Surrogate-model predictions

With estimated r²SCAN+rVV10, we obtain for a film of Ta₂Se(001) (P4/nmm) on CdTe(100) (F4̄3m) (remark: this method failed a lab check: work of separation) a work of interfacial separation of 0.36 J/m2. Calculations on a film of ZrSi₂(010) (Cmcm) on Li₃N(112̄0) (P6/mmm) with estimated r²SCAN+rVV10 (remark: this method failed a lab check: work of separation) yield a work of interfacial separation of 2.7 J/m2. With estimated r²SCAN+rVV10, we obtain for P63/mmc Os(0001) on P3121 Se(10-10) (remark: this method failed a lab check: work of separation) a work of interfacial separation of 2.77 J/m2. With estimated r²SCAN+rVV10, we obtain for a film of PdTe(101̄0) (P6₃/mmc) on GaP(100) (F4̄3m) (remark: this method failed a lab check: work of separation) a work of interfacial separation of 1.33 J/m2. Calculations on Im-3m W(100) on P63/mmc Zr(0001) with estimated r²SCAN+rVV10 yield a work of interfacial separation of 5.35 J/m2. With estimated r²SCAN+rVV10, we obtain for a film of NbPd₃(112) (I4/mmm) on Rh(100) (Fm3̄m) a work of interfacial separation of 4.63 J/m2. With estimated r²SCAN+rVV10, we obtain for I4/m Ti5Se4(100) on P4132 Nb3Al2C(110) a work of interfacial separation of 1.68 J/m2. With estimated r²SCAN+rVV10, we obtain for a film of Ti₂GaN(0001) (P6₃/mmc) on Fe₃Al(100) (Fm3̄m) a work of interfacial separation of 4.43 J/m2. With estimated r²SCAN+rVV10, we obtain for a film of HoMg(100) (Pm3̄m) on Nb(110) (Im3̄m) a work of interfacial separation of 2.84 J/m2. With estimated r²SCAN+rVV10, we obtain for a film of PdCoO₂(0001) (R3̄m) on MgTe(112̄0) (P6₃mc) (remark: this method failed a lab check: work of separation) a work of interfacial separation of 2.1 J/m2. Calculations on a film of Co₂FeAl(110) (Fm3̄m) on FeAs₂(010) (Pnnm) with estimated r²SCAN+rVV10 (remark: this method failed a lab check: work of separation) yield a work of interfacial separation of 2.4 J/m2. Calculations on a film of PtCoO₂(011̄2) (R3̄m) on Sm₂O₂Te(103) (I4/mmm) with estimated r²SCAN+rVV10 (remark: this method failed a lab check: work of separation) yield a work of interfacial separation of 1.51 J/m2. Calculations on P4/mbm Mo3B2(100) on Pmn21 TaIrTe4(001) with estimated r²SCAN+rVV10 yield a work of interfacial separation of 1.78 J/m2. With estimated r²SCAN+rVV10, we obtain for a film of LaAlO₃(101̄4) (R3̄c) on Rb₂ZnCl₄(010) (Pnma) a work of interfacial separation of 0.78 J/m2. Calculations on a film of TiB₂(101̄2) (P6/mmm) on TmMg(100) (Pm3̄m) with estimated r²SCAN+rVV10 yield a work of interfacial separation of 3.64 J/m2. Calculations on a film of ScRh₃(110) (Pm3̄m) on Bi₂OS₂(001) (P4/nmm) with estimated r²SCAN+rVV10 (remark: this method failed a lab check: work of separation) yield a work of interfacial separation of 1.99 J/m2. With estimated r²SCAN+rVV10, we obtain for a film of V₆Si₅(110) (Ibam) on TiTc(100) (Pm3̄m) a work of interfacial separation of 5.16 J/m2. With estimated r²SCAN+rVV10, we obtain for a film of SrTl(110) (Pm3̄m) on MnSb(101̄0) (P6₃/mmc) a work of interfacial separation of 1.49 J/m2. With estimated r²SCAN+rVV10, we obtain for a film of LaAsTe(001) (Pnma) on LaSeF(101̄0) (P6₃/mmc) a work of interfacial separation of 0.67 J/m2. Calculations on a film of KNdS₂(0001) (R3̄m) on Nd₂O₂Se(0001) (P3̄m1) with estimated r²SCAN+rVV10 yield a work of interfacial separation of 0.36 J/m2. With estimated r²SCAN+rVV10, we obtain for a film of Al₅C₃N(0001) (P6₃/mmc) on SrGa₂Te₄(010) (Cccm) a work of interfacial separation of 0.41 J/m2. Calculations on a film of Ta(110) (Im3̄m) on BaGeF₆(112̄0) (R3̄m) with estimated r²SCAN+rVV10 (remark: this method failed a lab check: work of separation) yield a work of interfacial separation of 0.77 J/m2. Calculations on Pbca ZnSb(001) on P-3m1 CaMg2As2(0001) with estimated r²SCAN+rVV10 yield a work of interfacial separation of 0.56 J/m2. With estimated r²SCAN+rVV10, we obtain for a film of Be(0001) (P6₃/mmc) on MoO₂(010) (P2₁/c) a work of interfacial separation of 2.75 J/m2.